Predictions of a model fitted to DFT for real and hypothetical materials (not first-principles results).

ML-r2SCAN+rVV10 gives Mo(110) deposited on BeAl2O4(101) (remark: this method failed a lab check) a work of separation of 1.8 J m⁻². an ML model of a dielectric-dependent hybrid + SOC gives the junction between β-Al0.5In0.25Ga1.25O3 and β-(AlxGa1−x)2O3 (x = 0.25), strained to β-Al0.25In0.5Ga1.25O3 (010) (remark: this method failed a lab check) a CBO (β-Al0.5Ga1.5O3 relative to β-Al0.5In0.25Ga1.25O3) of 0.2 eV. ML-r2SCAN+rVV10 predicts that Hf3Si2As4 (#62) has an estimated energy gap of 0.0 eV. ML-r²SCAN gives non-crystalline Si0.8Ca0.2O0.554N0.831 (remark: a learned potential made the glass) a zero-frequency dielectric constant of 9. ML-HSE06 predicts that TlTiO(PO4) (#52) has an estimated energy gap of 3.8 eV. ML-r2SCAN+rVV10 with HSE06 band edges gives Cr(110) deposited on Ti-terminated PbTiO3(100) an electron injection barrier of 0.2 eV. ML-r²SCAN predicts that non-crystalline Hf0.92Nb0.05Al0.03O0.531N0.986 (remark: a learned potential made the glass) has a zero-frequency dielectric constant of 26. ML-r²SCAN predicts that a neutral Hf vacancy defect (VHf) in intermetallic HfMo (#225) (hafnium chemical potential at its upper limit) has a defect formation energy of 3.0 eV.